Estimates, from a fitted model

Columns: ML-estimated forbidden gap [eV]; ML-estimated Debye temperature Θ_D [kelvins]; ML-estimated ΔH_f [eV/atom]; ML-estimated static dielectric constant ε_s
Gd6MoO11.99Se0.01: 3.09 390 -3.46 25.3
SrInAgS3: 2.33 250 -1.19 14.3
GeS0.06O1.94: 4.68 420 -1.92 7.8
Al0.34Ga1.52In0.112Fe0.028O3: 4.55 570 -2.41 11.2
NaAl(IO3)4: 4.39 260 -0.90 9.7
Cs4SrSn3Te9: 1.13 120 -0.86 10.4
Tm0.15Ce0.85In3S6: 1.09 270 -1.15 21.4
Lu3GaCoS7: 1.62 280 -1.66 13.8
Sr3Sc2(PS4)4: 2.75 280 -1.29 10.8
CsY3Cd2O7: 3.77 350 -2.83 15.7
Sn0.89V0.11S2: 1.70 230 -0.53 16.7
EuAl3Zn1.6Pb0.4O8: 3.46 510 -2.99 12.7
Ba7Sn0.94Hg0.06B6O18: 4.38 330 -2.97 10.6
Na2BeSnTe4: 1.09 160 -0.60 15.2
Bi2Se2.49Te0.51: 0.28 180 -0.27 98
Mg3CN3: 3.66 530 -0.76 9.0